Estimated by a model fitted to DFT

Formula; Case; Theory; Binding energy (energy released on pairing) for neutral pair from neutral constituents [eV]
InP; pair made of Na at an interstitial site and B at the In position (Naᵢ–B_{In}); ML-predicted hybrid DFT (HSE06); 0.01